Surrogate-model predictions

Compound & System & Method & Remark & Ε(+1/0) referenced to the valence band edge [eV] \\
\hline
wurtzite ZnO & vacancy of Zn next to interstitial C & ML-predicted HSE06 & shallow levels aren't counted & 0.89 \\